Predictions of a model fitted to DFT for known or invented materials (not calculations)

Calculations on the hexagonal GaN(11-20)/orthorhombic BaSiN₂(010) heterojunction with ML-r2SCAN+rVV10 with HSE06 band edges yield a band offset VBM(GaN) − VBM(BaSiN₂) of -1.80 eV.
Calculations on the cubic CdSe(110)/rhombohedral In₆WO₁₂(0001) heterojunction with ML-r2SCAN+rVV10 with HSE06 band edges yield a band offset VBM(CdSe) − VBM(In₆WO₁₂) of 1.97 eV.